Rough figures, taken from calculations and perturbed at random.

The predicted 3D migration energy barrier Em for Br_i migration in bixbyite scandium(III) oxide (Ia-3, charge state -1) (remark: In r2SCAN a form with the displaced host atom further from the guest, or the host further rearranged, lies up to 1.2 eV below the lowest compact form), using approximate r2SCAN, is about 1.27 eV.
System: ruthenium containing dissolved germanium at 800 kelvin; functional: approximate r2SCAN; most negative segregation energy: -1.1 eV.
For the upper bound on the 3D migration barrier for Zr_i migration in α-quartz germanium oxide (P3121, charge state +2) (remark: At the highest saddle the closed shell isn't the lowest electronic state), the approximate r2SCAN value is 2.07 eV.
Q: What is the approximate r2SCAN highest TS energy among impurity hops for Hf migration by the vacancy mechanism in SnO2 (P42/mnm, rutile, on Sn's site, paired with a vacancy of Sn, charge -4) (remark: r2SCAN's barrier changed by -0.36 eV from the smaller supercell to the larger, so it may not be converged in the cell's size)? A: about 2.5 eV.
Question: For a vacancy of O next to a vacancy of Sn in rutile SnO2 (P42/mnm) (remark: v_O–v_Sn can rearrange into a lower defect; v_Sn can rearrange into a lower defect), what is the E_bind (v_O⁺ + v_Sn³⁻ → (v_O–v_Sn)²⁻, positive if bound) in approximate HSE06? Answer: about 5.23 eV.
We consider ML TiS3 contacted by Tl(0001) (remark: this method failed a lab check: a barrier's change between two contacts, against spectra), for which the approximate r²SCAN+rVV10 with HSE06 band edges Schottky barrier to the conduction band is 0.1 eV.
The table lists the approximate HSE06 E_bind (EF at midgap, positive if bound) for Sn on Si's site next to interstitial K in α-quartz SiO2 (P3221) as 0.1 eV.
